Estimated by a model fitted to DFT

surrogate r²SCAN+rVV10 run on C2/m AlNbO4 (001) on a P2/c ScTaO4 (11-1) substrate finished: ideal work of separation = 1.35 J m-2
surrogate r²SCAN+rVV10 run on P-3m1 PdTe2 (0001) on a Pm-3m NiAl (110) substrate finished: ideal work of separation = 1.35 J m-2
surrogate r²SCAN+rVV10 run on Fm-3m Pt (111) on a Pm-3m TiRu (100) substrate finished: ideal work of separation = 5.89 J m-2
surrogate r²SCAN+rVV10 run on Rh (001)/ZrO2 (110) (polar orthorhombic hafnia structure) stack (remark: this method failed a lab check: a work of adhesion's change between two substrates) finished: ideal work of separation = 1.82 J m-2
surrogate r²SCAN+rVV10 run on P63/mmc Cr2AlC (0001) on a P21/c Mg3P2O8 (011) substrate (remark: this method failed a lab check: work of separation) finished: ideal work of separation = 0.81 J m-2
surrogate r²SCAN+rVV10 run on Pnma CaH2 (011) on an I41/a CaZnF4 (101) substrate finished: ideal work of separation = 1.54 J m-2
surrogate r²SCAN+rVV10 run on P63/mmc Re(10-11) on Fm-3m LaTe(100) finished: ideal work of separation = 2.11 J m-2
surrogate r²SCAN+rVV10 run on Pm-3n Nb3Ge (100) on an I4/m Hf5Te4 (100) substrate finished: ideal work of separation = 2.52 J m-2
surrogate r²SCAN+rVV10 run on Fm-3m PbTe (100) on a C2/m In2Si2O7 (010) substrate finished: ideal work of separation = 0.92 J m-2
surrogate r²SCAN+rVV10 run on Fm-3m Rh2P (100) on a P-43m Cu3TaSe4 (100) substrate (remark: this method failed a lab check: work of separation) finished: ideal work of separation = 1.89 J m-2
surrogate r²SCAN+rVV10 run on P-3m1 Ag2F(01-11) on P3121 IrGe4(0001) finished: ideal work of separation = 1.57 J m-2
surrogate r²SCAN+rVV10 run on P63/mmc Ti2AlC(0001) on P21212 Pd7Se4(100) finished: ideal work of separation = 4.13 J m-2
surrogate r²SCAN+rVV10 run on Fm-3m NdSb (100) on a Fm-3m K2Se (110) substrate (remark: this method failed a lab check: work of separation) finished: ideal work of separation = 0.45 J m-2
surrogate r²SCAN+rVV10 run on R-3m Ca2Pt3O8 (0001) on a P-6m2 InSe (0001) substrate finished: ideal work of separation = 0.38 J m-2
surrogate r²SCAN+rVV10 run on Pm-3m TmAu (111) on a Pm-3m YPt3 (110) substrate finished: ideal work of separation = 4.2 J m-2
surrogate r²SCAN+rVV10 run on Fm-3m NiSi2 (110) on a Cc Cu2SiSe3 (010) substrate (remark: this method failed a lab check: work of separation) finished: ideal work of separation = 1.25 J m-2
surrogate r²SCAN+rVV10 run on Pnma Ni3B (010) on a Pm-3m TiRu (110) substrate finished: ideal work of separation = 5 J m-2
surrogate r²SCAN+rVV10 run on Pm-3m YPd3 (111) on a Cmcm CrB (010) substrate finished: ideal work of separation = 3.2 J m-2
surrogate r²SCAN+rVV10 run on P42/n Hf3Ge (100) on a Fm-3m TiN (100) substrate finished: ideal work of separation = 2.77 J m-2
surrogate r²SCAN+rVV10 run on P63/mmc PdTe (10-11) on a R-3m Ti8C5 (01-12) substrate finished: ideal work of separation = 2.42 J m-2
surrogate r²SCAN+rVV10 run on P63/mmc Ti2GaN (10-10) on a R3c LiNbO3 (11-20) substrate (remark: this method failed a lab check: work of separation) finished: ideal work of separation = 1.66 J m-2
surrogate r²SCAN+rVV10 run on P4/mbm V3B2 (100) on a P4/mmm TiAlN2 (001) [rock salt (100)] substrate finished: ideal work of separation = 4.27 J m-2
surrogate r²SCAN+rVV10 run on Pnma PdGe(111) on Fm-3m La(111) finished: ideal work of separation = 2.98 J m-2
surrogate r²SCAN+rVV10 run on F-43m GaSb (100) on a Fm-3m LiI (100) substrate finished: ideal work of separation = 0.42 J m-2